* Bi(0001) on Ti-ended CaTiO3(010) (orthorhombic perovskite structure): ML-r2SCAN+rVV10 (remark: this method failed a lab check) ideal work of separation 0.4 J/m2
* Cr(110) deposited on CdF2(111): ML-r2SCAN+rVV10 (remark: this method failed a lab check) ideal work of separation 1.6 J/m2
* AgMg(110) deposited on N-terminated ε-TaN-structured TaN(11−21): ML-r2SCAN+rVV10 (remark: this method failed a lab check) ideal work of separation 1.9 J/m2
* Zr(0001) on CaZrO3(001) (orthorhombic perovskite structure): ML-r2SCAN+rVV10 (remark: this method failed a lab check) ideal work of separation 2.2 J/m2
* Pd(001) on NaTaO3(120) (orthorhombic perovskite structure): ML-r2SCAN+rVV10 (remark: this method failed a lab check) ideal work of separation 1.0 J/m2
* Pb(111) deposited on La2SiO5(−101): ML-r2SCAN+rVV10 (remark: this method failed a lab check) ideal work of separation 0.5 J/m2
* Co(0001) deposited on TiAl-terminated Ti3AlN(001): ML-r2SCAN+rVV10 (remark: this method failed a lab check) ideal work of separation 3.8 J/m2
* Pb(111) deposited on Li-terminated LiAlO2(101): ML-r2SCAN+rVV10 (remark: this method failed a lab check) ideal work of separation 0.4 J/m2